Learned estimates of DFT results for known or invented materials (not first-principles results).

Q: What does ML-r2SCAN give for Mn2Te2Ge (310) (space group P-3m1)?
A: The E_surf is 0.30 J/m^2.

Task: estimate the ML-r2SCAN result for the (101) surface of AgZrNTe (space group P4/nmm).
Answer: E_surf 0.58 J/m^2

Q: What does ML-r2SCAN give for BaMgAsF (110) (space group P4/nmm)?
A: The E_surf is 0.68 J/m^2.

Task: estimate the ML-r2SCAN result for ZnInSnSb3 (10-12) (space group P3m1).
Answer: E_surf 0.44 J/m^2

Task: estimate the ML-r2SCAN+U result for the (112) surface of NiSiBO4 (space group I-4).
Answer: E_surf 0.90 J/m^2

Task: estimate the ML-r2SCAN result for K4CdSbAs (11-20) (space group R3m).
Answer: E_surf 0.22 J/m^2

Task: estimate the ML-r2SCAN result for the (011) surface of Ba3BeO3(O2) (space group Pmma).
Answer: E_surf 0.58 J/m^2

Q: What does ML-r2SCAN give for the (010) surface of Mg2TiSn2Se8 (space group P212121)?
A: The E_surf is 0.30 J/m^2.

Q: What does ML-PBEsol give for the (012) surface of Pd2Rh (space group Pnma)?
A: The E_surf is 2.02 J/m^2.

Q: What does ML-r2SCAN give for Th7Mn5Ge15Mo14C7 (201) (space group P4/mmm)?
A: The E_surf is 1.74 J/m^2.

Task: estimate the ML-r2SCAN+rVV10 result for La2CoB10 (021) (space group Pbam).
Answer: E_surf 2.16 J/m^2

Q: What does ML-r2SCAN+U+rVV10 give for the (-111) facet of Sr2ZnO2(O2) (space group P-1)?
A: The E_surf is 0.79 J/m^2.

Q: What does ML-r2SCAN give for Sc2Ga2Fe3Co9 (0001) (space group P6_3/mmc)?
A: The E_surf is 2.09 J/m^2.

Q: What does ML-r2SCAN give for the (131) surface of Au5ZnIn (space group Cmcm)?
A: The E_surf is 0.79 J/m^2.

Task: estimate the ML-r2SCAN result for Ti5Rh6Te2 (110) (space group I4/mmm).
Answer: E_surf 1.18 J/m^2

Task: estimate the ML-r2SCAN+rVV10 result for the (01-11) surface of Mg2Ga2Se2S3 (space group P-3m1).
Answer: E_surf 0.55 J/m^2